Estimates, from a fitted model

# ML-estimated incompressibility [gigapascals]; ML-estimated polycrystalline shear modulus [GPa]; ML-estimated melting temperature [kelvin]; ML-estimated coefficient of thermal conductivity [W/(m K)]
RbDyCr4O8: 158 75 2300 3.1
SrZn3Te4: 36.1 18.8 1300 1.1
CrAs2: 121 83 1300 6.4
CoClF: 40.9 19.4 990 3.4
Li2Zn2Fe2P4O15: 83 41.1 1200 2.3
CsBi2BAs2O10: 53 29.0 1200 1.1
Mo2Cu2C: 211 95 1600 21
Nb0.8Ti0.2: 153 34.0 2200 20